# Neural-network predictions for possibly hypothetical materials

With ML-r²SCAN, we obtain for InGa4Zn (space group C2/m) an absorption of a small sphere in water (700 to 1350 nm) of 1.58 μm²/μm³.
Calculations on Ga₃In₅ (space group Cmmm) with ML-r²SCAN yield an absorption of a small sphere in water (700 to 1350 nm) of 0.832 μm²/μm³.
Calculations on PbZr6S8 (space group R-3) with ML-r²SCAN yield an absorption of a small sphere in water (700 to 1350 nm) of 8.13 μm²/μm³.
Calculations on Ga₃Zn₄MgSr₂ (space group P4̄m2) with ML-r²SCAN yield an absorption of a small sphere in water (700 to 1350 nm) of 7.10 μm²/μm³.
With ML-r²SCAN, we obtain for Ir₆Zr₅Mg (space group Immm) an absorption of a small sphere in water (700 to 1350 nm) of 4.99 μm²/μm³.
Calculations on Au₆Ni₄Zn₁₂Ca₅ (space group P6₃/mmc) with ML-r²SCAN yield an absorption of a small sphere in water (700 to 1350 nm) of 4.23 μm²/μm³.
With ML-r²SCAN, we obtain for ZnCuMg₄ (space group I4/mcm) an absorption of a small sphere in water (700 to 1350 nm) of 1.53 μm²/μm³.
Calculations on CoZn₆Sb (space group P4/mmm) with ML-r²SCAN yield an absorption of a small sphere in water (700 to 1350 nm) of 3.17 μm²/μm³.